Machine-learning estimates for possibly hypothetical materials:

When CsHI$_2$ in I4/mcm is calculated with ML-r²SCANh (remark: without LO-TO splitting), the highest-frequency Γ mode without LO–TO splitting is 794 cm-1. We ran ML-DFT (r2SCAN) on AuCd$_2$TlS$_4$ in I4/m (remark: without LO-TO splitting) and found that its highest-frequency Γ mode without LO–TO splitting is 336 cm-1. We ran ML-r²SCAN+U+rVV10 on Y$_7$GeVW$_7$O$_{32}$ in P1 (remark: without LO-TO splitting) and found that its highest-frequency Γ mode without LO–TO splitting is 866 cm-1. When Mo$_2$WN$_3$ in Amm2 is calculated with ML-DFT (r2SCAN) (remark: without LO-TO splitting), the highest-frequency Γ mode without LO–TO splitting is 666 cm-1. We ran ML-r²SCAN+rVV10 on BiGa$_4$ScTe$_3$S$_6$ in P$\bar{4}$m2 (remark: without LO-TO splitting) and found that its highest-frequency Γ mode without LO–TO splitting is 388 cm-1. We ran ML-DFT (r2SCAN) on TiLiDy$_3$S$_7$ in P6$_3$ (remark: without LO-TO splitting) and found that its highest-frequency Γ mode without LO–TO splitting is 424 cm-1. We ran ML-r²SCAN+U+rVV10 on VCl3 in P-1 (remark: without LO-TO splitting) and found that its highest-frequency Γ mode without LO–TO splitting is 372 cm-1. When Nb$_3$B$_2$ in P4/mbm is calculated with ML-DFT (r2SCAN) (remark: without LO-TO splitting), the highest-frequency Γ mode without LO–TO splitting is 626 cm-1. When SiTeO$_4$ in P2$_1$/m is calculated with ML-r²SCAN+D4 (remark: without LO-TO splitting), the highest-frequency Γ mode without LO–TO splitting is 1039 cm-1. When VTi$_7$ in P$\bar{6}$m2 is calculated with ML-DFT (r2SCAN) (remark: without LO-TO splitting), the highest-frequency Γ mode without LO–TO splitting is 269 cm-1. We ran ML-r²SCANh on lithium scandate in R$\bar{3}$m (remark: without LO-TO splitting) and found that its highest-frequency Γ mode without LO–TO splitting is 590 cm-1. We ran ML-DFT (r2SCAN) on In$_2$P$_2$S$_7$F$_2$ in C2 (remark: without LO-TO splitting) and found that its highest-frequency Γ mode without LO–TO splitting is 708 cm-1.